Output of a DFT surrogate for materials that may not exist:

Ba$_7$HgTa$_{16}$O$_{48}$ in Cm by ML-B3LYP, of the electrons alone, at long wavelengths → refraction index 2.0
Pt$_3$Ir$_2$Sn$_3$ in P$\bar{6}$2m by ML-DFT (r2SCAN) → fraction of daylight transmitted by a 10-nm-thick film 25 %
K$_2$LiYF$_6$ in Fm$\bar{3}$m by ML-r²SCAN shifted to the HSE06 gap → predicted absorption onset relative to the band gap 0.14 eV
Sr$_3$PdNb in Pm$\bar{3}$m by ML-DFT (r2SCAN) → fraction of daylight transmitted by a 10-nm-thick film 39 %
NbSc$_6$Sb in P4/mmm by ML-DFT (r2SCAN) → E$_{coh}$ with spin-orbit coupling 4.3 eV per atom
Tl$_2$Mg$_2$Se$_5$ in P$\bar{3}$m1 by ML-r²SCAN+rVV10 → E-modulus 41 GPa
MoCr2Si in Ama2 by ML-DFT (r2SCAN) → Poisson's ratio ν 0.19
Pb(111) on Sr-ended SrZrO3(101) (orthorhombic perovskite structure) by ML-r²SCAN+rVV10 (remark: this method failed a lab check) → metal–substrate work of adhesion W$_a$ (not exceeding 2σ_metal) 0.6 J/m^2
Y$_2$ZnInBi$_3$ in C2/m by ML-r²SCAN+rVV10 → −ε′/ε″ (633 nm) 0.0
Ti$_4$WC$_5$ in R$\bar{3}$m by ML-DFT (r2SCAN) → lattice vibrational free energy at 50 K 80 meV per atom
Ca$_4$LaGa$_5$ in P4/mmm by ML-DFT (r2SCAN) → reflectivity (650 nm) 65 %
CaSeO$_4$ in Cmcm by ML-DFT (r2SCAN) → phonon band centre 390 cm^-1